compound	space group	method	resistivity at 300 K [μΩ cm]
W3 Zr1	Immm, #71	ML-PBEsol + spin-orbit coupling	10.4
Co8 Ga3 Ir1 Mg1 Y2	Cmmm, #65	ML-PBEsol	51
Ta3Ge2	P4/mbm	ML-PBEsol + spin-orbit coupling	67
Al4 La6 Rh13	Im$\bar{3}$m, #229	ML-r2SCAN	50
Cd2 In1 Mg1	Fm$\bar{3}$m, #225	ML-r2SCAN	7.3
Ru7 Ti1	P$\bar{6}$m2, #187	ML-r2SCAN	26.0
Cd3 Sc2 Si1	Pmc2$_{1}$, #26	ML-r2SCAN	50
Cu2 Ga2 La4 Ni3	P2/m, #10	ML-r2SCAN	91
GaMoTe2	F-43m	ML-r2SCAN	131
Ni2 Si3 W1	Pmc2$_{1}$, #26	ML-r2SCAN	23.8
Cs2 Te6 Zr3	C2/m, #12	ML-r2SCAN	148
As1 Cu2 S4 Zn1	I$\bar{4}$2m, #121	ML-PBEsol + spin-orbit coupling	93
Ge6 P3 Sc18 Se15 Y8	C2/m, #12	ML-r2SCAN	33.1
Al1 Dy6 Ge2	Immm, #71	ML-r2SCAN	176
CaZn7Ag14Pb7Au7	R3m	ML-PBEsol	25.5
Fe2 Ni1 Si2	Immm, #71	ML-r2SCAN	33.5
Cu1 Rh2 Zn2	P4/nmm, #129	ML-r2SCAN	8.4
C1 P2 Ti6	P$\bar{6}$2m, #189	ML-r2SCAN	38.1
Ta4ZnB	P4/mcc	ML-PBEsol	36.2
Sr4V16Se21S7	P2/m	ML-PBEsol + spin-orbit coupling	277
Nb2 O1 S1 Ta2	C2/c, #15	ML-r2SCAN	54
LuAlCoSi2	I-4m2	ML-r2SCAN	16.7
Pt2 Rh1	Immm, #71	ML-PBEsol + spin-orbit coupling	8.9
Cu3 Pd5 Ru1 Se5	C2/m, #12	ML-r2SCAN	75